Estimates, from a fitted model

# ML-estimated band gap [electronvolts]; ML-estimated θ_D [kelvins]
Sn$_{0.84}$La$_{0.16}$O$_{2}$ 3.9 461
Be$_{0.8}$Zn$_{0.2}$O 7.5 902
Sm0.8Er1.2O3 5.1 391
Cs$_{0.92}$Rb$_{0.08}$K$_{2}$Sb 1.1 152
Co$_{2}$Si$_{3}$C$_{4}$Se$_{4}$N$_{8}$ 3.2 242
Si0.084Ge0.891Sn0.0125Al0.0125 0.72 356
K$_{2}$Ca$_{2}$W$_{0.1}$S$_{2.9}$O$_{12}$ 5.5 360
NiO$_{0.87}$F$_{0.13}$ 3.8 550
Ag$_{5}$(PO$_{4}$)Cr 1.5 234
ZrTa$_{0.01}$V$_{0.99}$O$_{4}$ 1.9 592
KSrVIn$_{6}$S$_{13}$ 1.6 234
Ca0.55Cu0.45TeMoO 0.74 235
NaTiO$_{3}$ 3.4 557
SrCd$_{2}$N$_{2}$ 1.0 351
Cd$_{3}$As$_{2}$S$_{8}$ 2.4 216
In$_{0.95}$Ga$_{0.05}$As 0.45 246